Machine-learning estimates for known or invented materials (not simulated directly):

Q: What does ML-DFT (r2SCAN) give for TaMoN on 6H-SiC(0001)?
A: The interfacial energy γ is 0.3 J m-2.

Q: What does ML-DFT (r2SCAN) give for a Nb3Pt contact to Si(111), with Y segregated at the interface?
A: The interfacial energy γ is -0.1 J m-2.

Q: What does ML-DFT (r2SCAN) give for a PtSn2 contact to GaP(110)?
A: The interfacial energy γ is 0.9 J m-2.

Task: estimate the ML-DFT (r2SCAN) result for a Pd2Si contact to β-Ga2O3(001).
Answer: interfacial energy γ 1.2 J m-2

Task: estimate the ML-DFT (r2SCAN) result for an IrGa contact to AlN(0001).
Answer: interfacial energy γ 1.7 J m-2

Q: What does ML-DFT (r2SCAN) give for a PtPb4 contact to CdZnTe2(001)?
A: The interfacial energy γ is 0.4 J m-2.

Q: What does ML-DFT (r2SCAN) give for a W2B contact to AlGaN2(0001)?
A: The interfacial energy γ is 2.6 J m-2.

Task: estimate the ML-DFT (r2SCAN) result for a LaRh3 contact to InAlAs2(001).
Answer: interfacial energy γ -0.4 J m-2

Q: What does ML-DFT (r2SCAN) give for a Nb contact to Ga2AsP(110)?
A: The interfacial energy γ is 0.0 J m-2.

Task: estimate the ML-DFT (r2SCAN) result for RuO2 on Si(111), with segregated Ba.
Answer: interfacial energy γ -4.4 J m-2

Task: estimate the ML-DFT (r2SCAN) result for La2Ni3 on Si(111).
Answer: interfacial energy γ -1.4 J m-2

Q: What does ML-DFT (r2SCAN) give for a HfGe2 contact to diamond(110)?
A: The interfacial energy γ is 3.3 J m-2.

Q: What does ML-DFT (r2SCAN) give for a Gd5Si3 contact to GaN(0001)?
A: The interfacial energy γ is 0.2 J m-2.

Task: estimate the ML-DFT (r2SCAN) result for Pt3Te4 on AlN(10-10).
Answer: interfacial energy γ 2.1 J m-2

Q: What does ML-DFT (r2SCAN) give for an YB12 contact to Si(100), with Ba segregated at the interface?
A: The interfacial energy γ is 1.3 J m-2.

Task: estimate the ML-DFT (r2SCAN) result for a RuGa contact to CdTe(001).
Answer: interfacial energy γ 0.8 J m-2

Task: estimate the ML-DFT (r2SCAN) result for an YGa6 contact to N-terminated diamond(100).
Answer: interfacial energy γ 2.2 J m-2

Q: What does ML-DFT (r2SCAN) give for LaZn5 on CdSe(0001)?
A: The interfacial energy γ is -0.8 J m-2.

Task: estimate the ML-DFT (r2SCAN) result for a CoSi contact to AlGaAs2(001).
Answer: interfacial energy γ 1.9 J m-2

Task: estimate the ML-DFT (r2SCAN) result for a Sc3Si5 contact to 6H-SiC(000-1).
Answer: interfacial energy γ 1.3 J m-2

Task: estimate the ML-DFT (r2SCAN) result for Au2Ga on Si(110).
Answer: interfacial energy γ 0.5 J m-2

Task: estimate the ML-DFT (r2SCAN) result for a K contact to c-BN(001).
Answer: interfacial energy γ 4.2 J m-2

Task: estimate the ML-DFT (r2SCAN) result for a LaPt5 contact to ZnO(0001).
Answer: interfacial energy γ 0.0 J m-2

Task: estimate the ML-DFT (r2SCAN) result for a Ti3Pt5 contact to α-Ga2O3(0001).
Answer: interfacial energy γ -0.2 J m-2

Q: What does ML-DFT (r2SCAN) give for a ScCu contact to InAs(110)?
A: The interfacial energy γ is -1.1 J m-2.

Q: What does ML-DFT (r2SCAN) give for a TaNi3 contact to InGaAs2(110)?
A: The interfacial energy γ is 1.0 J m-2.

Q: What does ML-DFT (r2SCAN) give for an AuGa2 contact to AlGaN2(000-1)?
A: The interfacial energy γ is 1.6 J m-2.

Task: estimate the ML-DFT (r2SCAN) result for a GdSi contact to 6H-SiC(0001).
Answer: interfacial energy γ 1.9 J m-2

Task: estimate the ML-DFT (r2SCAN) result for a Sn contact to diamond(100).
Answer: interfacial energy γ 4.2 J m-2

Q: What does ML-DFT (r2SCAN) give for a NbAl3 contact to InAlP2(001)?
A: The interfacial energy γ is 1.0 J m-2.

Task: estimate the ML-DFT (r2SCAN) result for Hf on O-terminated diamond(001).
Answer: interfacial energy γ -6.2 J m-2

Q: What does ML-DFT (r2SCAN) give for a Ca2N contact to Ga2AsSb(001)?
A: The interfacial energy γ is -0.7 J m-2.